These calculated values have been blurred a little, so none is exact.

The approximate r2SCAN+rVV10 with HSE06 band edges number for the valence band lineup (Bi2Te2S measured from MgCl2) of a vertical MgCl2/Bi2Te2S heterostructure of monolayers (remark: this method failed a lab check: barrier for holes) is 3.9 eV.
Within the approximate r2SCAN+rVV10 with HSE06 band edges approximation, the valence band lineup (PtSe2 measured from PdSe2) for a vertical PdSe2/PtSe2 heterostructure of monolayers (remark: this method failed a lab check: barrier for holes) takes the value about 0.4 eV.
For a vertical MoSTe/WTeSe heterostructure of monolayers (remark: this method failed a lab check: barrier for holes), approximate r2SCAN+rVV10 with HSE06 band edges gives the valence band lineup (WTeSe measured from MoSTe) as -0.9 eV.
The entry for a vertical PtSeS/WSi2N4 heterostructure of monolayers (remark: this method failed a lab check: barrier for holes) records the approximate r2SCAN+rVV10 with HSE06 band edges valence band lineup (WSi2N4 measured from PtSeS) as 1.46 eV.
Estimated valence band lineup (Sb2Te2Se measured from GeBi2Te4) for GeBi2Te4 on Sb2Te2Se (remark: this method failed a lab check: barrier for holes) (approximate r2SCAN+rVV10 with HSE06 band edges): about 0.12 eV.
Approximate r2SCAN+rVV10 with HSE06 band edges valence band lineup (Mo0.25W0.75S2 measured from MoS2) for MoS2 on Mo0.25W0.75S2 (remark: this method failed a lab check: barrier for holes): about 0.61 eV.
Question: For a vertical MgCl2/SnSe2 heterostructure of monolayers (remark: this method failed a lab check: barrier for holes), what is the valence band lineup (SnSe2 measured from MgCl2) in approximate r2SCAN+rVV10 with HSE06 band edges? Answer: about 3.36 eV.
What does approximate r2SCAN+rVV10 with HSE06 band edges give for the valence band lineup (WSi2N4 measured from HgI2) of HgI2 on WSi2N4 (remark: this method failed a lab check: barrier for holes)? about 0.8 eV.
